- Zn2Zr3O8 (space group C2/m), neutral Zr vacancy, Zr-rich: ML-r2SCAN meta-GGA E_form 14.62 eV
- TiV4Mn (space group C2/m): ML-r2SCAN meta-GGA modulus of rigidity (G) 57 GPa
- ordered Zr1.5Ti0.5Ga (space group P4/mmm): ML-r2SCAN meta-GGA formation enthalpy -0.40 eV/atom
- RbCo3Ru4O12 (space group P4/mmm): ML-r2SCAN meta-GGA predicted band gap 0.00 eV
- Sr3Ti2O7(001) contacted by TiC(100): ML-r2SCAN+rVV10 with HSE06 band edges (remark: this method failed a lab check) n-type barrier height 0.56 eV
- PbF2(110) covered by Hf2Si(211): ML-r2SCAN+rVV10 (remark: this method failed a lab check) work of separation W_sep 1.97 J/m2
- (001)-oriented Pt5CdP surface (space group P4/mmm): ML-r2SCAN meta-GGA E_ads(O) from r2SCAN 0.01 eV
- (11-21)-oriented Mn6Si2B surface (space group P-62m): ML-r2SCAN meta-GGA DFT-r2SCAN COOH adsorption energy -1.77 eV
- Cu host with Mg solute at T = 650 K: ML-r2SCAN meta-GGA ΔG_seg at grain boundaries -0.46 eV
- (0001)-oriented Am6MoO12 surface (space group R-3): ML-r2SCAN meta-GGA work function 4.16 eV
- CaZn2As2(10-11) covered by RaF2(111): ML-r2SCAN+rVV10 (remark: this method failed a lab check) work of separation W_sep 0.54 J/m2
- CsBF4 (space group Pnma): ML-r2SCAN meta-GGA predicted band gap 7.71 eV
- SrLaSbSe (space group R3m), point defect v_Sr, under the most favorable growth conditions for the defect: ML-r2SCAN+rVV10 with HSE06 band edges (remark: further charges may be stable) formation energy ΔEf with the Fermi level at the center of the bandgap 2.06 eV
- junction between PbGe0.5Hf0.5O3 and La0.5Y0.5Al0.5Lu0.5O3 on a (001) GdScO3 substrate: an ML model of a dielectric-dependent hybrid with spin–orbit coupling (remark: this method failed a lab check) conduction band step from PbHf0.5Ge0.5O3 to La0.5Y0.5Al0.5Lu0.5O3 3.15 eV
- silicon scandium oxynitride glass (Si0.58Sc0.42O1.583N0.138): ML-r2SCAN+rVV10 (remark: a learned potential made the glass) formation energy per atom (E_form) -3.12 eV/atom
- PtAs2(100) grown on Ca3GeO(110): ML-r2SCAN+rVV10 with HSE06 band edges valence band step from Ca3GeO to PtAs2 -0.61 eV
- LaAu2Sn2 (space group P4/nmm): ML-r2SCAN meta-GGA ρ(300 K) 29.9 micro-ohm cm
- (001)-oriented Zn2ZrO4 surface (space group Pmmn), from the bulk band edges: ML-HSE06 hybrid DFT valence band maximum below the vacuum level 7.42 eV
- BaSrScGaSnSe3 (space group P4/nmm), (203) surface: ML-r2SCAN meta-GGA work function 3.28 eV
- CrV3OS4 (space group P-1): ML-r2SCAN+rVV10 predicted band gap 0.11 eV
- amorphous Sn65Ni20Ga15 oxide: ML-r2SCAN with HSE06's shift (remark: a learned potential made the glass; this method failed a lab check) predicted Tauc band gap 2.37 eV
- Ge0.41Te0.26Sb0.17Se0.16 glass: ML-r2SCAN+rVV10 (remark: a learned potential made the glass) density ρ 5.41 g/cc
- CeThAu4 (space group I-4m2): ML-r2SCAN meta-GGA bulk modulus B0 101 GPa
- Fm-3m LaSe(100) on P63/mmc Ru(0001), fit 2: ML-r2SCAN+rVV10 (remark: this method failed a lab check) work of separation W_sep 2.37 J/m2
- SiS2(010) grown on SrO(100): ML-r2SCAN+rVV10 with HSE06 band edges valence band step from SrO to SiS2 -2.05 eV
- junction between Ca0.5Ba0.5TiO3 and NaSbO3 on a (001) LSAT substrate: an ML model of a dielectric-dependent hybrid with spin–orbit coupling (remark: this method failed a lab check) valence band step from NaSbO3 to Ba0.5Ca0.5TiO3 1.17 eV
- U3O5S (space group Pmmn), (001) surface: an ML model of the study of adsorption in HSE06 (starting from r2SCAN's structures) DFT-HSE06 adsorption energy of atomic carbon 4.24 eV
- Y3Zn4Al2 (space group C2/m): ML-r2SCAN meta-GGA plasma frequency ωp 3.90 eV
- Ca2MgO3 (space group P2_1/m): ML-HSE06 hybrid DFT high-frequency dielectric constant 3.31
- LaAsSe3 (space group Pnma), point defect N_Se: ML-HSE06 hybrid DFT (remark: further charges may be stable) (+/0) donor level above the valence band 0.16 eV
- (10-2)-oriented Pr7Sc8ThO24 surface (space group Pm): ML-r2SCAN meta-GGA surface energy σ 1.27 J/m2
- Ti3SnN (space group Cmcm): ML-r2SCAN meta-GGA ρ(300 K) 40.2 micro-ohm cm